Machine-learning estimates for real and hypothetical materials.

formula; symmetry; case; theory; remark; ionization potential (IP) [eV]
LiNi₂NbSe₄; P-42m, #111; (001) face; ML-DFT (r2SCAN); -; 4.21
TlRaIO₆; P312, #149; (10-12) face; ML-DFT (r2SCAN); -; 6.20
RbYCdTe₃; Cmcm, #63; (010) face; ML-r2SCAN+rVV10; -; 3.23
BiCd₂Cl₇; P2₁, #4; (102) face; ML-r2SCAN+D4; -; 7.65
Cs₂WSiN₄; F-43m, #216; (100) face; ML-DFT (r2SCAN); -; 3.06
perite (PbBiO₂Cl); -; (130) face; ML-DFT (r2SCAN); -; 5.69
holmium oxide bromide; R-3m, #166; (0001) face; ML-DFT (r2SCAN); 4f levels left out; 7.40
TiZnF₆; R-3m, #166; (11-20) face; ML-DFT (r2SCAN); -; 9.87
Na₂BeTe₂; Ibam, #72; (010) face; ML-r2SCAN+rVV10; -; 4.48
HfTaO₃N; Cm, #8; (010) face; ML-DFT (r2SCAN); -; 6.29
BaNiN₃; C2/m, #12; (010) face; ML-DFT (r2SCAN); -; 3.22
titanium orthosilicate; I4₁md, #109; (100) face; ML-DFT (r2SCAN); -; 7.91
AlC₂P; Pmc2₁, #26; (010) face; ML-DFT (r2SCAN); -; 4.97
Lu₃NbZnSi₂O₁₂; C222₁, #20; (011) face; ML-DFT (r2SCAN); -; 6.73
BiAsSe₃; P2₁/m, #11; (001) face; ML-r2SCAN+rVV10; -; 5.66
wurtzite-derived cadmium germanium nitride; -; (010) face; ML-DFT (r2SCAN); -; 5.65